# Machine-learning estimates for real and hypothetical materials

With ML-r2SCAN+rVV10, we obtain for melt-quenched amorphous Hf$_{28.3}$Si$_{4.5}$La$_{2.1}$O$_{57.2}$N$_{7.8}$ (remark: a learned potential made the glass) a formation energy of -3.4 eV/atom. With ML-r2SCAN+rVV10, we obtain for amorphous B43Co39Al18 oxide (remark: a learned potential made the glass) a formation energy of -2.3 eV/atom. Calculations on amorphous Se5Sb7Ti88 with ML-r2SCAN+rVV10 (remark: a learned potential made the glass) yield a formation energy of -0.2 eV/atom. Calculations on melt-quenched amorphous S-Ag-Ge (46 at.% Ag and 4 at.% Ge, balance S) with ML-r2SCAN+rVV10 (remark: a learned potential made the glass) yield a formation energy of -0.1 eV/atom. Calculations on melt-quenched amorphous Zn-Ge-W-O (cation ratio Zn:Ge:W = 71:17:12) with ML-r2SCAN+rVV10 (remark: a learned potential made the glass) yield a formation energy of -1.8 eV/atom. Calculations on melt-quenched amorphous Ti-In-Sn-O (cation ratio Ti:In:Sn = 51:34:15) with ML-r2SCAN+rVV10 (remark: a learned potential made the glass) yield a formation energy of -2.6 eV/atom. With ML-r2SCAN+rVV10, we obtain for melt-quenched amorphous Ta-Y-Hf-O (cation ratio Ta:Y:Hf = 38:33:29) (remark: a learned potential made the glass) a formation energy of -3.5 eV/atom. With ML-DFT (r2SCAN), we obtain for amorphous Sc64Ir36 (remark: a learned potential made the glass) a formation energy of -0.7 eV/atom. Calculations on a-Co-Ba (18 at.% Ba, balance Co) with ML-DFT (r2SCAN) (remark: a learned potential made the glass) yield a formation energy of 0.1 eV/atom. Calculations on a-Zr-Si-Ta (25 at.% Si and 7 at.% Ta, balance Zr) with ML-DFT (r2SCAN) (remark: a learned potential made the glass) yield a formation energy of -0.4 eV/atom. Calculations on melt-quenched amorphous Si$_{36.9}$Ta$_{1.1}$O$_{32.9}$N$_{29.1}$ with ML-r2SCAN+rVV10 (remark: a learned potential made the glass) yield a formation energy of -2.0 eV/atom. With ML-r2SCAN+rVV10, we obtain for melt-quenched amorphous IGZO (Zn:Ga:In = 73:17:10) (remark: a learned potential made the glass) a formation energy of -1.7 eV/atom. Calculations on melt-quenched amorphous Ta-Te-Ge-O (cation ratio Ta:Te:Ge = 53:40:7) with ML-r2SCAN+rVV10 (remark: a learned potential made the glass) yield a formation energy of -2.2 eV/atom. Calculations on amorphous Sn70Zr19Zn11 oxide with ML-r2SCAN+rVV10 (remark: a learned potential made the glass) yield a formation energy of -2.1 eV/atom. With ML-r2SCAN+rVV10, we obtain for melt-quenched amorphous Se-Te-As-In (32 at.% Te, 16 at.% As and 5 at.% In, balance Se) (remark: a learned potential made the glass) a formation energy of 0.0 eV/atom. Calculations on melt-quenched amorphous Si-Ge-Ca-Bi-O (cation ratio Si:Ge:Ca:Bi = 63:21:9:7) with ML-r2SCAN+rVV10 (remark: a learned potential made the glass) yield a formation energy of -2.7 eV/atom. Calculations on amorphous W42Si36B8H14 at 1.827 g/cm³ with ML-r2SCAN+rVV10 (remark: a learned potential made the glass) yield a formation energy of 0.3 eV/atom. With ML-r2SCAN+rVV10, we obtain for melt-quenched amorphous Ga-Al-Sr-Zr-O (cation ratio Ga:Al:Sr:Zr = 38:25:20:17) (remark: a learned potential made the glass) a formation energy of -2.9 eV/atom. Calculations on melt-quenched amorphous Si-Sr-O (cation ratio Si:Sr = 83:17) with ML-r2SCAN+rVV10 (remark: a learned potential made the glass) yield a formation energy of -3.0 eV/atom. With ML-r2SCAN+rVV10, we obtain for melt-quenched amorphous Al$_{19.6}$B$_{16.1}$Si$_{7.9}$O$_{30.4}$N$_{25.9}$ (remark: a learned potential made the glass) a formation energy of -2.0 eV/atom. Calculations on amorphous Si47Zr33Ti20 oxide with ML-r2SCAN+rVV10 (remark: a learned potential made the glass) yield a formation energy of -3.2 eV/atom. With ML-r2SCAN+rVV10, we obtain for amorphous Zn47Sb34Mg19 oxide (remark: a learned potential made the glass) a formation energy of -1.8 eV/atom. Calculations on melt-quenched amorphous B$_{30.7}$K$_{18.8}$O$_{41}$N$_{9.6}$ with ML-r2SCAN+rVV10 (remark: a learned potential made the glass) yield a formation energy of -2.2 eV/atom. Calculations on melt-quenched amorphous Si$_{30.9}$B$_5$Al$_{2.3}$O$_{40.2}$N$_{21.6}$ with ML-r2SCAN+rVV10 (remark: a learned potential made the glass) yield a formation energy of -2.2 eV/atom. With ML-r2SCAN+rVV10, we obtain for melt-quenched amorphous Te-Bi-O (cation ratio Te:Bi = 84:16) (remark: a learned potential made the glass) a formation energy of -1.1 eV/atom. With ML-r2SCAN+rVV10, we obtain for melt-quenched amorphous IGZO (Zn:In:Ga = 54:27:19) (remark: a learned potential made the glass) a formation energy of -1.7 eV/atom. Calculations on melt-quenched amorphous Ta-Ca-Bi-Lu-O (cation ratio Ta:Ca:Bi:Lu = 60:19:13:8) with ML-r2SCAN+rVV10 (remark: a learned potential made the glass) yield a formation energy of -3.0 eV/atom. With ML-r2SCAN+rVV10, we obtain for melt-quenched amorphous Te-Ag-Sr (34 at.% Ag and 19 at.% Sr, balance Te) (remark: a learned potential made the glass) a formation energy of -0.6 eV/atom. Calculations on amorphous Sb24W13Se41S22 with ML-r2SCAN+rVV10 (remark: a learned potential made the glass) yield a formation energy of -0.3 eV/atom. With ML-r2SCAN+rVV10, we obtain for amorphous As25Ga28S47 (remark: a learned potential made the glass) a formation energy of -0.4 eV/atom. With ML-r2SCAN+rVV10, we obtain for melt-quenched amorphous Al-H (35 at.% H, balance Al, ρ = 1.891 g/cm³) (remark: a learned potential made the glass) a formation energy of 0.0 eV/atom. Calculations on a-Fe-B-Sc (17 at.% B and 5 at.% Sc, balance Fe) with ML-DFT (r2SCAN) (remark: a learned potential made the glass) yield a formation energy of 0.0 eV/atom.